Machine-learning estimates, not calculations

AlN, vacancy-mediated O_N (V_N partner) [0], wurtzite; ML-estimated r2SCAN; migration barrier 4.92 eV
Al2O3 (C2/m), Mn_i carrying total charge +3, θ-phase; ML-estimated HSE06; hopping barrier for long-range diffusion 0.93 eV
bulk 2H-WS2, Hf in interstitial configuration in charge state 0; ML-predicted r2SCAN; energy barrier for diffusion (excluding formation) 1.55 eV
Cu2O, interstitially diffusing Ag with charge +1, cuprite; estimated r2SCAN; rate-limiting migration barrier 0.31 eV
SnO, +2 state of diffusing Pt interstitials, tetragonal; ML-r2SCAN; migration barrier 1.14 eV
Ge, interstitial Si atoms [+2], diamond-cubic; ML-HSE06; migration barrier 1.09 eV
ZrO2, Cd_Zr with a neighbouring V_Zr [-6], monoclinic; surrogate r2SCAN; migration barrier 2.2 eV
zinc-blende ZnSe, diffusing In interstitials [+1]; surrogate r2SCAN; migration enthalpy 1 eV
InP (F-43m), Mo on the In site paired with a In vacancy carrying total charge 0, zinc-blende; ML-estimated r2SCAN; migration barrier 1.95 eV
GaAs (F-43m), interstitial Lu diffusion, zinc-blende, charge +3; estimated r2SCAN; diffusion barrier 1.61 eV
ZrSiO4 (I41/amd), Cl_O–V_O pair, q = +3, zircon-type; surrogate r2SCAN; migration barrier 2.72 eV
bixbyite In2O3, H(i) in the -1 charge state; estimated HSE06; migration enthalpy 1.44 eV